Surrogate-model predictions

Al(001) on HfGeO4(001) (scheelite structure) was studied in ML-estimated r²SCAN+rVV10 (remark: this method failed a lab check: a work of adhesion's change between two substrates), where its work of separation equals 1.53 J/m².